Formula  Symmetry  Theory  C11 [GPa]
Ti₅Re₄H₂  P4/mmm, tetragonal  ML-r2SCAN  357
Ta₄Ga₂Pt₆Se₁₆S₃  P1̄, triclinic  ML-r2SCAN  64
AgMn(PO4)2  P21/c  ML-PBEsol+U  103
Co₈Ag₇Pd₇  Imm2, orthorhombic  ML-r2SCAN  230
ScTbNi2P2  P-3m1  ML-r2SCAN  271
RbHf₄N₅  R3̄m, rhombohedral  ML-r2SCAN  393
La₂YMgSe₄  P2/m, monoclinic  ML-r2SCAN  111
AuNiMg2  C2/m  ML-r2SCAN  142
Mn₈P₇Pd₈S  Cm, monoclinic  ML-r2SCAN  158
Zr₆OPa  R3̄, rhombohedral  ML-r2SCAN  170
MnFe5Cu6  Immm  ML-r2SCAN  227
ordered BaLaAgTe₀.₅Se₀.₅S₂  P1̄, triclinic  ML-r²SCAN+rVV10  81
Ba3Ta18Te3As8  P-3m1  ML-r²SCAN+rVV10  208
YNiZnIn  F4̄3m, cubic  ML-r2SCAN  125
PdPt₃Zn₄  I4/mmm, tetragonal  ML-r2SCAN  279
MgNpO₄  Cmmm, orthorhombic  ML-r2SCAN  300
Rb₃Au₃Bi₂  R3̄m, rhombohedral  ML-r²SCAN+rVV10  36
Hf₁₈Sc₅Ni₄Sn₁₈  P4/mmm, tetragonal  ML-r2SCAN  201
Mg₂MnTi₃  P6₃/mmc, hexagonal  ML-r2SCAN  136
YFeIrC₂  Cm, monoclinic  ML-r2SCAN  267
LaMg₂GeB₄Rh₈  P6̄m2, hexagonal  ML-r2SCAN  331
MgMnV(NO₄)₂F₂  C2/c, monoclinic  ML-r²SCAN+U  89
Ba₃La₅Ga₁₆Co₅Pt₆  P3m1, trigonal  ML-r2SCAN  136
Mg4Zr2Ag  R-3m  ML-r2SCAN  108